Machine-learning estimates, not calculations

When Fm-3m LaH2(110) on Pnma TiSi(001) is calculated with ML-predicted r²SCAN+rVV10, the work of separation W_sep is 1.57 J/m^2.
We ran ML-predicted r²SCAN+rVV10 on La2O2Te (103) deposited on Tb2O2Te (103) and found that its work of separation W_sep is 1.51 J/m^2.
We ran ML-predicted r²SCAN+rVV10 on Pd (100) deposited on TiIr3 (111) and found that its work of separation W_sep is 4.4 J/m^2.
When a Ba (110) coating on AlF3 (11−20) (rhombohedral trifluoride structure) is calculated with ML-predicted r²SCAN+rVV10 (remark: this method failed a lab check: a work of adhesion's change between two substrates), the work of separation W_sep is 0.61 J/m^2.
We ran ML-predicted r²SCAN+rVV10 on BiO2 (100) deposited on AlInN2 (100) [wurtzite (11-20)] and found that its work of separation W_sep is 1.71 J/m^2.
When Im-3m Nb(110) on P63/mmc Cr2AlC(0001) is calculated with ML-predicted r²SCAN+rVV10, the work of separation W_sep is 5 J/m^2.
When Ti2InN (0001) deposited on orthorhombic BiVO4 (010) is calculated with ML-predicted r²SCAN+rVV10 (remark: this method failed a lab check: work of separation), the work of separation W_sep is 3.91 J/m^2.
We ran ML-predicted r²SCAN+rVV10 on Nd (0001) deposited on LiO (10-12) (remark: this method failed a lab check: work of separation) and found that its work of separation W_sep is 5.96 J/m^2.
When Ag (110) deposited on PrBr3 (11-20) is calculated with ML-predicted r²SCAN+rVV10 (remark: this method failed a lab check: work of separation), the work of separation W_sep is 0.38 J/m^2.
When Pnma CaZrO3(100) on R-3m SrCN2(01-12) is calculated with ML-predicted r²SCAN+rVV10, the work of separation W_sep is 1.32 J/m^2.
We ran ML-predicted r²SCAN+rVV10 on BaMoO3 (100) deposited on ThRh3 (110) and found that its work of separation W_sep is 2.52 J/m^2.
We ran ML-predicted r²SCAN+rVV10 on Au (100) deposited on FeP2 (001) (remark: this method failed a lab check: work of separation) and found that its work of separation W_sep is 2.28 J/m^2.